Calculated results with some random noise added

- wurtzite ZnO [P63mc], gallium replacing a zinc atom next to nitrogen on the oxygen site: approximate HSE06 energy lowering upon pairing, Ga_Zn(+1) + N_O(-1) → Ga_Zn–N_O(0) 0.96 eV
- monoclinic HfO2, 1NN complex of substitutional Sr on the Hf site with Li at an interstitial site: approximate HSE06 (remark: the host may rearrange around Sr_Hf–Li_i(+2); a lower state of Sr_Hf–Li_i(+2) may be missing; the host may rearrange around Sr_Hf–Li_i(+1)) +2/+1 ionization level above the VBM 0.61 eV
- cubic BN, interstitial Zn in charge state 0: approximate r2SCAN (remark: At the highest saddle the closed shell isn't the lowest electronic state) hopping barrier for long-range diffusion (in all three dimensions) 3.84 eV
- monoclinic ZrO2, N replacing an O atom beside Cl replacing an O atom: approximate HSE06 pair binding energy at total charge +3 0.2 eV
- 4H-SiC, one Sc atom in place of a host Si atom with O on the C sublattice as its nearest neighbour: approximate HSE06 binding energy at E_F = the valence band's top 1.49 eV
- rock-salt MgO, Sc substituting for Mg adjacent to B occupying one Mg site: approximate HSE06 charge transition level (+2/+1) below the conduction band minimum 0.47 eV
- wurtzite GaN [P63mc], substitutional Li on the Ga site directly beside Mn substituting for Ga: approximate HSE06 charge-neutral pair binding energy 1.68 eV
- CaF2 [Fm-3m], -1 state of the N interstitial, fluorite-type, unpaired electrons: 2: approximate r2SCAN long-range migration barrier (in all three dimensions) 0.28 eV
- β-Ga2O3 [C2/m], Sn on Ga's site next to a vacancy of Ga: approximate HSE06 (remark: Sn_Ga–v_Ga can rearrange into a lower defect) ε(0/-2) above the valence band maximum 2 eV
- cubic Y2O3 [Ia-3], F on O's site next to N on O's site: approximate HSE06 binding energy (positive if they attract) (Fermi level at the conduction band's bottom) 0.25 eV
- low quartz (SiO2), B on Si's site next to C on O's site: approximate HSE06 fixed-charge binding energy for B_Si(-1) + C_O(0) → B_Si–C_O(-1) 0.49 eV
- rutile TiO2, V_O defect and a vacancy on the O sublattice on neighbouring sites: approximate HSE06 (remark: sensitive to the host's soft mode; v_O–v_O(+4) may not be converged) fixed-charge binding energy (q = +4) 0.66 eV
- hexagonal La2O3 [P-3m1], La vacancy adjacent to Y occupying one La site: approximate HSE06 (remark: the host may rearrange around Y_La–v_La(0); the host may rearrange around v_La(0)) binding energy of the 0 complex 0.43 eV
- sapphire (Al2O3), nearest-neighbour configuration of the Cl-on-O substitution and Y at a site normally held by Al: approximate HSE06 (remark: the host may rearrange around Cl_O–Y_Al(-1)) energy of the +1/-1 transition below the conduction band bottom 0.63 eV
- HfZrO4 [Pc], complex of a Ga atom occupying a Hf site and a Sc_Hf substitution, an ordered alloy: approximate HSE06 (remark: Ga_Hf–Sc_Hf(-4) can rearrange into a lower defect; some electrons of Ga_Hf–Sc_Hf(-4) may be the host's own; the host may rearrange around Ga_Hf–Sc_Hf(-4); some electrons of Ga_Hf(-3) may be the host's own; the host may rearrange around Ga_Hf(-3)) complex binding energy for total charge -4 -0.16 eV
- diamond cubic Si, complex of Au replacing a Si atom and substitutional Sb on the Si sublattice: approximate HSE06 energy lowering upon pairing, Au_Si(0) + Sb_Si(+1) → Au_Si–Sb_Si(+1) 0.09 eV
- zinc-blende GaAs [F-43m], B on Ga's site next to interstitial H: approximate HSE06 ε(0/-1) above the valence band maximum 0.75 eV
- C [Fd-3m], O_C + V_C complex carrying total charge -1, diamond-cubic, unpaired electrons: 3: approximate r2SCAN (remark: The lowest form's or the saddle's largest moves, in the smaller cell and then in HSE06, add up to over 0.8 Å, so HSE06's value is less sure; If the spin changes on the way, to 1 unpaired electrons, the barrier in r2SCAN could be as low as 4.81 eV; If the spin changes on the way, to 1 unpaired electrons, the barrier in HSE06 could be as low as 5.16 eV) migration barrier (in all three dimensions) 5.4 eV
- rutile SnO2, F on O's site next to Sb on Sn's site: approximate HSE06 Fermi-level-dependent binding energy at the conduction band's bottom -0.59 eV
- zinc-blende InP [F-43m], S on P's site next to Se on P's site: approximate HSE06 binding energy, neutral complex from neutral partners -0.14 eV
- 2H-WS2 [P63/mmc], Nb on the W site beside a C_S substitution: approximate HSE06 binding energy (positive if they attract) (C_S(0) + Nb_W(-1) → C_S–Nb_W(-1)) -0.59 eV
- bulk 2H-WSe2, Mo in place of one W atom paired with a H_i interstitial: approximate HSE06 +1/0 level relative to the VBM 0.78 eV
- β-Si3N4, Ge replacing a Si atom next to Ti on the Si site: approximate HSE06 association energy for Ge_Si(0) + Ti_Si(-1) → Ge_Si–Ti_Si(-1) 0.06 eV
- germanium, B_Ge-V_Ge pair: approximate HSE06 transition level below conduction band (-2/-3) 0.13 eV